In2PbI8 [C2/m, #12] by ML-HSE06 hybrid DFT -> estimated band-gap energy 2.71 eV
Ni5Li3O10 [P1, #1] by ML-r2SCAN meta-GGA -> estimated band-gap energy 0.40 eV
Sr3Mg3Sb2Te4SO11 [P-1] by ML-HSE06 hybrid DFT -> estimated band-gap energy 0.98 eV
IrPtRaO6 [P312, #149] by ML-r2SCAN and HSE06 -> static k value 12.9
Y2NiGe3 [P6/mmm] by ML-r2SCAN meta-GGA -> enthalpy of formation -0.84 eV/atom
Mn2V4O9 [P3m1] by ML-r2SCAN meta-GGA -> estimated band-gap energy 0.12 eV
NiFeF5 (2-10) surface [P-1, #2] by ML-r2SCAN+U+rVV10 -> specific surface energy 0.71 J m-2
AlMgLiSe3 (100) surface [Cc, #9] by ML-r2SCAN meta-GGA -> specific surface energy 0.49 J m-2
Ca2GeO4(100) [Pnma] on MgMoN2(10-12) [P63/mmc] by ML-r2SCAN+rVV10 (remark: this method failed a lab check) -> work of separation per unit area 1.33 J m-2
VLiGe2O6 [C2/c, #15], vacancy-mediated lithium self-diffusion, ion charge: 1, path: the easiest by ML-r2SCAN+U on a learned potential's paths -> migration barrier 1.46 eV
BiInO3/LaAl0.5Y0.5O3 on PrScO3(001) by an ML model of a dielectric-dependent hybrid + SOC (remark: this method failed a lab check) -> conduction band offset (second layer relative to the first layer) 2.32 eV
P212121 ZnO2H2(101) on P63/mmc MoSe2(0001) by ML-r2SCAN+rVV10 with HSE06 band edges -> valence band offset (film relative to the substrate) -1.96 eV
Ce(001) on CaZrO3(001) by ML-r2SCAN+rVV10 (remark: this method failed a lab check) -> interface separation energy 1.66 J m-2
interface of β-AlGaO3 with β-AlInxGa1−xO3 (x = 0.25) grown on β-Al0.75Ga1.25O3(010) by an ML model of a dielectric-dependent hybrid + SOC (remark: this method failed a lab check) -> valence band offset (first layer relative to the second layer) 0.06 eV
NiTeO3 [P21/c] by ML-r2SCAN+U -> estimated band-gap energy 3.23 eV
B-Ti-Si-La-O glass (cation ratio B:Ti:Si:La = 41:33:19:7) by ML-r2SCAN with HSE06's shift (remark: a learned potential made the glass; this method failed a lab check) -> estimated band gap energy by the Tauc method 4.47 eV
Bi3CuLa5 [P63/mcm, #193], interstitial lanthanum (La_i) diffusion, path: the easiest by ML-r2SCAN+rVV10 on a learned potential's paths -> migration barrier 0.52 eV
TmIn3(100) [Pm-3m] deposited on ZrO2(111) [Fm-3m] by ML-r2SCAN+rVV10 with HSE06 band edges (remark: this method failed a lab check; 4f levels left out) -> electron Schottky barrier 0.64 eV
TaAs2(100) [C2/m] deposited on Sr3GaN3(0001) [P63/m] by ML-r2SCAN+rVV10 with HSE06 band edges (remark: this method failed a lab check) -> electron Schottky barrier -0.35 eV
Au2CdSn [Pm], (110) surface by ML-r2SCAN meta-GGA -> workfunction 4.35 eV
Ta3O4 [P63/m] by ML-r2SCAN meta-GGA -> shear modulus of elasticity 92 GPa
PrP3O9·5H2O [P-1, #2] by ML-r2SCAN+rVV10 -> enthalpy of formation -1.85 eV/atom
Mg2SrAs2 [P-3m1, #164] by ML-r2SCAN meta-GGA -> Tr(κL)/3 of the isotopically pure material at 300 K (BTE, r2SCAN functional) 7.9 W/m·K
calcium fluoride (101) surface [P42/mnm, #136], from the bulk band edges by ML-HSE06 hybrid DFT -> VBM depth below vacuum 9.47 eV